crystal & functional & remark & Young's modulus [GPa] \\
\hline
melt-quenched amorphous W$_{0.54}$Y$_{0.31}$Ti$_{0.15}$ & ML-DFT-r2SCAN & a learned potential made the glass; the modulus is about 15% above a fully relaxed glass's & 84 \\